Estimates from a network trained on simulations (not calculations):

formula & theory & remark & unrelaxed work of separation [J/m²] \\
\hline
Ti$_{3}$Pt gate on a-ZrO$_{2}$, with 4.5 interfacial O atoms per nm² & ML-DFT (r2SCAN) & a learned potential made the glass & 4.18 \\
W$_{3}$Al gate on a-Al$_{2}$O$_{3}$, with 4.5 interfacial O atoms per nm² & ML-DFT (r2SCAN) & a learned potential made the glass & 2.34 \\
PbTa gate on a-HfO$_{2}$ & ML-DFT (r2SCAN) & a learned potential made the glass & 0.32 \\
InV gate on a-Al$_{2}$O$_{3}$ & ML-DFT (r2SCAN) & a learned potential made the glass & 0.50 \\
AuMo gate on a-Al$_{2}$O$_{3}$ & ML-DFT (r2SCAN) & a learned potential made the glass & 0.87 \\
Mo$_{3}$Be gate on a-Al$_{2}$O$_{3}$ & ML-DFT (r2SCAN) & a learned potential made the glass & 2.33 \\
La$_{3}$Y gate on a-SiO$_{2}$ & ML-DFT (r2SCAN) & a learned potential made the glass & 3.16 \\
Ti$_{3}$Zr gate on a-HfO$_{2}$, with 4.5 interfacial O atoms per nm² & ML-DFT (r2SCAN) & a learned potential made the glass & 3.79 \\
BaV gate on a-ZrO$_{2}$ & ML-DFT (r2SCAN) & a learned potential made the glass & 2.87 \\
BiRu on amorphous HfO2 & ML-DFT (r2SCAN) & a learned potential made the glass & 0.10 \\
largely disordered Hf$_{3}$Ir gate on a-ZrO$_{2}$ & ML-DFT (r2SCAN) & a learned potential made the glass & 4.67 \\
Pt$_{3}$Y gate on a-Al$_{2}$O$_{3}$, with 4.5 interfacial O atoms per nm² & ML-DFT (r2SCAN) & a learned potential made the glass & 2.94 \\
crystalline Ti$_{3}$ScN$_{4}$ gate on a-HfO$_{2}$, with 4.5 interfacial O atoms per nm² & ML-DFT (r2SCAN) & a learned potential made the glass & 4.76 \\
Tc$_{3}$Sn gate on a-Al$_{2}$O$_{3}$ & ML-DFT (r2SCAN) & a learned potential made the glass & 0.62 \\
Cu$_{3}$Al gate on a-HfO$_{2}$ & ML-DFT (r2SCAN) & a learned potential made the glass & 1.61 \\
V3Zn on amorphous ZrO2 & ML-DFT (r2SCAN) & a learned potential made the glass & 2.71 \\
largely disordered BaW gate on a-HfO$_{2}$, with 2 interfacial O atoms per nm² & ML-DFT (r2SCAN) & a learned potential made the glass & 2.66 \\
crystalline Zn3W on amorphous HfO2 with 7 O/nm² between them & ML-DFT (r2SCAN) & a learned potential made the glass & 2.80 \\
Ti3Ir on amorphous HfO2 with 7 O/nm² between them & ML-DFT (r2SCAN) & a learned potential made the glass & 3.83 \\
RuMg on amorphous Al2O3 & ML-DFT (r2SCAN) & a learned potential made the glass & 1.78 \\
Mo$_{3}$Al gate on a-HfSiO$_{4}$, with 4.5 interfacial O atoms per nm² & ML-DFT (r2SCAN) & a learned potential made the glass & 1.65 \\
Pb3Sr on amorphous HfO2 with 4.5 O/nm² between them & ML-DFT (r2SCAN) & a learned potential made the glass & 2.85 \\
Zn gate on a-Al$_{2}$O$_{3}$ & ML-DFT (r2SCAN) & a learned potential made the glass & 0.72 \\
Pt$_{3}$Al gate on a-ZrO$_{2}$ & ML-DFT (r2SCAN) & a learned potential made the glass & 1.85 \\
CaSi on amorphous HfO2 with 7 O/nm² between them & ML-DFT (r2SCAN) & a learned potential made the glass & 3.05 \\
Pt$_{3}$Bi gate on a-ZrO$_{2}$ & ML-DFT (r2SCAN) & a learned potential made the glass & 0.55 \\
Cu$_{3}$Zn gate on a-HfO$_{2}$ & ML-DFT (r2SCAN) & a learned potential made the glass & 1.15 \\
IrSi$_{3}$ gate on a-Al$_{2}$O$_{3}$ & ML-DFT (r2SCAN) & a learned potential made the glass & 1.69 \\
largely disordered TiZn gate on a-Al$_{2}$O$_{3}$ & ML-DFT (r2SCAN) & a learned potential made the glass & 2.92 \\
largely disordered AuTi gate on a-Al$_{2}$O$_{3}$ & ML-DFT (r2SCAN) & a learned potential made the glass & 2.68 \\
NbSn gate on a-SiO$_{2}$ & ML-DFT (r2SCAN) & a learned potential made the glass & 0.12 \\
WZr gate on a-SiO$_{2}$ & ML-DFT (r2SCAN) & a learned potential made the glass & 2.75 \\